# A fitted model's guesses (not simulated directly)

monoclinic SnOsBr4O2 (space group C2/m, no. 12)
functional: ML-r2SCAN+rVV10
electron band mass: 3 m_e